## Ti3In2GaFe (No. 194)
ML-r2SCAN results
interband part of Im ε(ω) at a photon energy of 1.25 eV: 29

## CaLa3Al3Cu2Ge6 (P4mm)
ML-r2SCAN results
interband part of Im ε(ω) at a photon energy of 1.25 eV: 24

## TiPdZn2 (No. 6)
ML-r2SCAN results
interband part of Im ε(ω) at a photon energy of 1.25 eV: 33

## Si8Ni2Ir7Pd7 (Cm)
ML-r2SCAN results
interband part of Im ε(ω) at a photon energy of 1.25 eV: 30

## HfSiS (P4/nmm)
ML-r2SCAN results
interband part of Im ε(ω) at a photon energy of 1.25 eV: 9

## YNiHf5 (P4/mmm)
ML-r2SCAN results
interband part of Im ε(ω) at a photon energy of 1.25 eV: 32

## Sc4Co2Rh (No. 166)
ML-r2SCAN results
interband part of Im ε(ω) at a photon energy of 1.25 eV: 34

## Pd5AuTe (No. 123)
ML-r2SCAN results
interband part of Im ε(ω) at a photon energy of 1.25 eV: 33

## Ca2HfPrP4 (P2/m)
ML-r2SCAN results
interband part of Im ε(ω) at a photon energy of 1.25 eV: 10

## La4Ga3Si3Sn2Pd8 (No. 2)
ML-r2SCAN results
interband part of Im ε(ω) at a photon energy of 1.25 eV: 23

## Ba2Ac4As3O2 (No. 139)
ML-r2SCAN+rVV10 results
interband part of Im ε(ω) at a photon energy of 1.25 eV: 4.6

## MgTa3Ti4Ni5W13 (P-43n)
ML-r2SCAN results
interband part of Im ε(ω) at a photon energy of 1.25 eV: 46

## ordered Zr2.4Ti1.6MnIr3 (No. 139)
ML-r2SCAN results
interband part of Im ε(ω) at a photon energy of 1.25 eV: 31

## ZrMn2Al5 (No. 139)
ML-r2SCAN results
interband part of Im ε(ω) at a photon energy of 1.25 eV: 30

## BaAu6Zn2Ge2 (No. 2)
ML-r2SCAN results
interband part of Im ε(ω) at a photon energy of 1.25 eV: 33

## ZrRh3Si2 (No. 71)
ML-r2SCAN results
interband part of Im ε(ω) at a photon energy of 1.25 eV: 26